Estimated by a model fitted to DFT

compound & functional & remark & interface separation energy [J/m2] \\
\hline
orthorhombic Ru₅Si₃(010)/orthorhombic perovskite BaTiO₃(100) & ML-estimated r²SCAN+rVV10 & this method failed a lab check: work of separation & 2 \\
hexagonal Ta₃AlC₂(0001)/orthorhombic HfSi₂(010) & ML-estimated r²SCAN+rVV10 & - & 5.2 \\